Machine-learning estimates, not calculations

When rhombohedral KSmS₂ (101̄4) covered by cubic CaSe (100) is calculated with surrogate r²SCAN+rVV10, the work of separation W_sep is 0.9 J m⁻².
We ran surrogate r²SCAN+rVV10 on hexagonal Ru (0001) covered by B1 HoS (100) and found that its work of separation W_sep is 2.5 J m⁻².
When P-3m1 MgO2H2(0001) on C2/m As2Te3(100) is calculated with surrogate r²SCAN+rVV10, the work of separation W_sep is 0.2 J m⁻².
When ilmenite-type CaSnO₃ (101̄4) covered by cubic Na₂S (110) is calculated with surrogate r²SCAN+rVV10, the work of separation W_sep is 1 J m⁻².
When cubic Lu₂Ti₂O₇ (110) covered by cubic Nb₃Al₂C (110) is calculated with surrogate r²SCAN+rVV10 (remark: this method failed a lab check: work of separation), the work of separation W_sep is 1.8 J m⁻².
We ran surrogate r²SCAN+rVV10 on orthorhombic LaGaO₃ (110) covered by tetragonal Hf₂Ge (112) (remark: this method failed a lab check: work of separation) and found that its work of separation W_sep is 2.6 J m⁻².
We ran surrogate r²SCAN+rVV10 on tetragonal SrS₂ (112) covered by cubic GeTe (110) and found that its work of separation W_sep is 0.8 J m⁻².
We ran surrogate r²SCAN+rVV10 on orthorhombic ZrSi (001) covered by simple cubic Po (100) and found that its work of separation W_sep is 1.3 J m⁻².
When anti-K2NiF4-type Ca₄P₂O (110) covered by hexagonal MoC (101̄0) is calculated with surrogate r²SCAN+rVV10 (remark: this method failed a lab check: work of separation), the work of separation W_sep is 1.1 J m⁻².
When Au (001) in contact with LiNbO₃ (112̄0) (lithium niobate type) is calculated with surrogate r²SCAN+rVV10 (remark: this method failed a lab check: a work of adhesion's change between two substrates), the work of separation W_sep is 0.7 J m⁻².
We ran surrogate r²SCAN+rVV10 on 2H delafossite AgAlO₂ (101̄0) covered by cubic CsCl (110) and found that its work of separation W_sep is 0.4 J m⁻².
We ran surrogate r²SCAN+rVV10 on hexagonal NiAs (101̄1) covered by monoclinic Pt₆Si₅ (001) and found that its work of separation W_sep is 2.7 J m⁻².
When Ca (111) in contact with ZnWO₄ (010) (wolframite type) is calculated with surrogate r²SCAN+rVV10 (remark: this method failed a lab check: a work of adhesion's change between two substrates), the work of separation W_sep is 1.9 J m⁻².
We ran surrogate r²SCAN+rVV10 on cubic TbHg (100) covered by trigonal Sb₂Te (0001) and found that its work of separation W_sep is 2.5 J m⁻².
When rhombohedral PdCoO₂ (011̄2) covered by trigonal Zr₅Te₆ (101̄1) is calculated with surrogate r²SCAN+rVV10, the work of separation W_sep is 1.5 J m⁻².
When Cmcm TiSi2(010) on Pnma CaZrO3(010) is calculated with surrogate r²SCAN+rVV10 (remark: this method failed a lab check: work of separation), the work of separation W_sep is 1.6 J m⁻².
When zircon-type CaCrO₄ (101) covered by C49 HfGe₂ (010) is calculated with surrogate r²SCAN+rVV10 (remark: this method failed a lab check: work of separation), the work of separation W_sep is 2 J m⁻².
We ran surrogate r²SCAN+rVV10 on face-centered cubic Al (100) covered by face-centered cubic Au (110) and found that its work of separation W_sep is 2.8 J m⁻².
We ran surrogate r²SCAN+rVV10 on Cu₃Au (111) in contact with CaMoO₄ (001) (scheelite type) (remark: this method failed a lab check: a work of adhesion's change between two substrates) and found that its work of separation W_sep is 0.5 J m⁻².
We ran surrogate r²SCAN+rVV10 on hexagonal Nb₄AlC₃ (0001) covered by B2 ThTe (110) and found that its work of separation W_sep is 2.7 J m⁻².
When rock-salt ThGe (100) covered by cubic LaMg (100) is calculated with surrogate r²SCAN+rVV10, the work of separation W_sep is 1.7 J m⁻².
We ran surrogate r²SCAN+rVV10 on rutile-type IrO₂ (110) covered by CsCl-type TiTc (111) and found that its work of separation W_sep is 4.8 J m⁻².
When tetragonal AgInSe₂ (101) covered by tetragonal NbPd₃ (112) is calculated with surrogate r²SCAN+rVV10 (remark: this method failed a lab check: work of separation), the work of separation W_sep is 2 J m⁻².
We ran surrogate r²SCAN+rVV10 on cubic LaAlO₃ (110) covered by monoclinic Cu₂GeS₃ (010) and found that its work of separation W_sep is 1.4 J m⁻².
When tetragonal Y₂BiO₂ (001) covered by hexagonal Ti₂AlC (0001) is calculated with surrogate r²SCAN+rVV10, the work of separation W_sep is 3.4 J m⁻².
When Os (0001) in contact with WB (112) (α-MoB type) is calculated with surrogate r²SCAN+rVV10 (remark: this method has passed no lab check, and failed one on pairs that react), the work of separation W_sep is 5.3 J m⁻².
We ran surrogate r²SCAN+rVV10 on hexagonal Li₃As (0001) covered by Co2Si-type Ni₂Ge (001) (remark: this method failed a lab check: work of separation) and found that its work of separation W_sep is 1.9 J m⁻².
We ran surrogate r²SCAN+rVV10 on rhombohedral InSe (0001) covered by tetragonal MnIr (101) (remark: this method failed a lab check: work of separation) and found that its work of separation W_sep is 1 J m⁻².
When cubic VN (100) covered by B1 NdTe (100) is calculated with surrogate r²SCAN+rVV10, the work of separation W_sep is 1.2 J m⁻².
We ran surrogate r²SCAN+rVV10 on F-43m ZnTe(100) on P4/nmm BaHfN2(001) and found that its work of separation W_sep is 1.2 J m⁻².
We ran surrogate r²SCAN+rVV10 on rhombohedral RbTbSe₂ (0001) covered by cubic antiperovskite Na₃OCl (100) and found that its work of separation W_sep is 0.4 J m⁻².
We ran surrogate r²SCAN+rVV10 on face-centered cubic Th (100) covered by tetragonal HfSiS (001) and found that its work of separation W_sep is 2 J m⁻².